Estimates, from a fitted model

# ML-estimated modulus of rigidity [GPa]; ML-estimated total thermal conductivity [W/(m K)]
Ni₀.₅Se₀.₅Ge₂: 37.3 15.3
FeNNi: 70 10.1
CsAlSi: 19.3 3.73
WSeF₄: 8.5 1.44
NbReB₄ (niobium rhenium boride): 208 36.7
NiGeN₂: 117 26.5
BaS₀.₉₂Br₀.₀₈O₄: 20.4 2.28
Co₃Dy₂Si₃O₁₂: 64 2.83